ML-r2SCAN+rVV10 gives a MgO(100)/KAgO(101) junction, lattice match 2 (remark: this method failed a lab check) a work of separation of 0.37 J/m².
ML-DFT-r2SCAN predicts that glassy FeCoMoHf (atomic ratio Fe:Co:Mo:Hf = 62:23:11:4) (remark: a learned potential made the glass) has a density of 8.75 g/cm³.